| Crystal | Space group | Case | Method | Remark | Result |
|---|---|---|---|---|---|
| Al with Cd in solid solution (700 K) | - | - | ML-r2SCAN | - | ΔG_seg (bulk → GB) -0.37 eV |
| IrO2 (110)/ML SnS | - | - | ML-r2SCAN+rVV10 with HSE06 band edges | this method failed a lab check | E_c − E_F at the interface 1.14 eV |
| Pt2B (0001) on top of La2O2Te (101) | - | - | ML-r2SCAN+rVV10 | this method failed a lab check | work of interfacial separation 1.17 J m⁻² |
| Tl2Ru2O5 | P2_1/c | single Ru ↔ Tl site swap, charge: 0 | ML-r2SCAN+rVV10 | - | total energy change on exchanging the positions of two nearby atoms 3.04 eV |
| interface of β-(Al0.25Ga0.75)2O3 with β-Al1.25In0.25Ga0.5O3, (010) orientation, at the in-plane lattice constant of β-AlGaO3 | - | - | an ML model of a dielectric-dependent hybrid+SOC | this method failed a lab check | conduction band offset E_c(second layer) − E_c(first layer) 0.22 eV |
| CaBi2PdO6 | R3 | - | ML-r2SCAN | - | static k value 36.9 |
| Rb8In8Pd2S3O3 | P-1 | - | ML-r2SCAN+rVV10 | - | plasma frequency 1.29 eV |
| non-crystalline In16S42Si42 | - | - | ML-r2SCAN+rVV10 | a learned potential made the glass | ΔE_form -0.31 eV per atom |
| Ba2MnAgZn6 | Fm-3m | - | ML-r2SCAN | - | formation energy per atom -0.11 eV per atom |
| amorphous Al2O3/crystalline Zr3AlN4 interface | - | - | ML-r2SCAN | a learned potential made the glass; this method failed a lab check | effective gate work function φ_m,eff 3.95 eV |
| Hf3Ga2Ag3 | Pm-3m | (100) facet | ML-r2SCAN | - | E_surf 1.48 J m⁻² |
| Cu2HgSiS4 (010) on top of cubic ZnS (110), coincidence cell 3 | - | - | ML-r2SCAN+rVV10 | this method failed a lab check | work of interfacial separation 0.40 J m⁻² |